Output of a DFT surrogate

tetragonal Mg$_2$LaGe (P4/mmm), interstitial Mg diffusion, path: the easiest by ML-r²SCAN on a learned potential's paths -> migration barrier 0.11 eV
tetragonal Al$_{11}$Zn$_4$ (P422), Al diffusion via vacancies, path: the easiest by ML-r²SCAN on a learned potential's paths -> migration barrier 0.61 eV
orthorhombic Ag$_5$ScCa$_{12}$ (Immm), Ca diffusion via vacancies, path: the easiest by ML-r²SCAN on a learned potential's paths -> migration barrier 0.42 eV
tetragonal CuTh$_2$LaAs$_4$ (I$\bar{4}$2d), interstitial La diffusion, ion charge: 2, path: the easiest by ML-r²SCAN+rVV10 on a learned potential's paths -> migration barrier 1.15 eV
ZrRh (Pm-3m), Rh migration by the vacancy mechanism, path: the easiest by ML-r²SCAN on a learned potential's paths -> migration barrier 0.95 eV
monoclinic CuSbS$_2$ (C2/c), Sb diffusion via vacancies, ion charge: 2, path: the easiest by ML-HSE06 on a learned potential's paths -> migration barrier 0.79 eV
tetragonal ScPO$_4$ (I4$_1$/amd), Sc diffusion via vacancies, ion charge: 3, path: the easiest by ML-r²SCAN on a learned potential's paths -> migration barrier 2.67 eV
CaSe (Fm-3m), Se migration by the vacancy mechanism, charge: -2, path: the easiest by ML-r²SCAN on a learned potential's paths -> migration barrier 2.02 eV
magnesiochromite (Cr$_2$MgO$_4$), interstitial Mg diffusion, ion charge: 2, path: the easiest by ML-r²SCAN+U on a learned potential's paths -> migration barrier 0.52 eV
Na2Al2O(BO3)2 (P-31c), Al migration by the vacancy mechanism, charge: 2, path: the easiest by ML-HSE06 on a learned potential's paths -> migration barrier 1.74 eV
hexagonal NiZr$_5$Ge$_3$ (P6$_3$/mcm), Zr diffusion via vacancies, path: the easiest by ML-r²SCAN on a learned potential's paths -> migration barrier 1.43 eV
RhSn (P63/mmc), Rh migration by the vacancy mechanism, path: the easiest by ML-r²SCAN on a learned potential's paths -> migration barrier 1.89 eV